Machine-learning estimates, not calculations

| compound | theory | remark | work of separation [J/m²] |
|---|---|---|---|
| Al(111) deposited on GeO2(101) (rutile type) | estimated r²SCAN+rVV10 | this method failed a lab check: a work of adhesion's change between two substrates | 2.35 |
| trigonal Pr2O3(0001) covered by trigonal CuScS2(11-20) | estimated r²SCAN+rVV10 | - | 1.15 |
| hexagonal Co(0001) covered by fcc Pd(111) | estimated r²SCAN+rVV10 | - | 3.84 |
| orthorhombic NiSi(011) covered by tetragonal Fe2B(101) | estimated r²SCAN+rVV10 | - | 4.17 |
| CsCl-type ThTe(110) covered by tetragonal Nb4O5(100) | estimated r²SCAN+rVV10 | - | 2.71 |
| hexagonal SrPd5(10-10) covered by α-Pt2Si(101) | estimated r²SCAN+rVV10 | - | 3.14 |
| tetragonal ZnF2(101) covered by cubic PdCu3(110) | estimated r²SCAN+rVV10 | this method failed a lab check: work of separation | 0.87 |
| chalcopyrite MgGeP2(110) covered by rhombohedral TiNb3O6(10-11) | estimated r²SCAN+rVV10 | - | 1.22 |
| cubic AlP(110) covered by orthorhombic Sr2Sn(100) | estimated r²SCAN+rVV10 | - | 0.84 |
| orthorhombic Nb2B3(010) covered by hexagonal Zr5Al3C(10-10) | estimated r²SCAN+rVV10 | - | 3.72 |
| tetragonal BaTiO3(110) covered by orthorhombic LaGaO3(001) | estimated r²SCAN+rVV10 | - | 2.93 |
| cubic V3Si(110) covered by cubic LaPt2(111) | estimated r²SCAN+rVV10 | - | 3.65 |
| orthorhombic Ag3AsS4(110) covered by hexagonal TiSe(10-10) | estimated r²SCAN+rVV10 | this method failed a lab check: work of separation | 1.5 |
| trigonal SiTe2(10-10) covered by tetragonal Ta2B(101) | estimated r²SCAN+rVV10 | - | 3.4 |
| monoclinic MgWO4(110) covered by rock-salt TbN(100) | estimated r²SCAN+rVV10 | - | 1.3 |
| Fe(110) on Ti2N(110) (anti-rutile structure) | estimated r²SCAN+rVV10 | this method has passed no lab check, and failed one on pairs that react | 3.93 |
| orthorhombic NiSi(111) covered by hexagonal Hf3Al3C5(0001) | estimated r²SCAN+rVV10 | - | 3.66 |
| cubic LaPb3(110) covered by orthorhombic LaRh(010) | estimated r²SCAN+rVV10 | - | 1.62 |
| Fm-3m Co2FeAl(100) on Fm-3m AgBr(100) | estimated r²SCAN+rVV10 | this method failed a lab check: work of separation | 1.46 |
| rhombohedral Cs2O(0001) covered by monoclinic Ga2O3(100) | estimated r²SCAN+rVV10 | - | 0.45 |
| rhombohedral NaInSe2(11-20) covered by hexagonal WC(10-11) | estimated r²SCAN+rVV10 | this method failed a lab check: work of separation | 1.89 |
| ε-ZnO2H2(001) covered by hexagonal TiB2(0001) | estimated r²SCAN+rVV10 | this method failed a lab check: work of separation | 3.11 |
| trigonal GeO2(10-10) covered by cubic Rb2S(111) | estimated r²SCAN+rVV10 | - | 0.79 |
| orthorhombic Ba2ZnAs2(110) covered by orthorhombic NiSi(011) | estimated r²SCAN+rVV10 | this method failed a lab check: work of separation | 1.36 |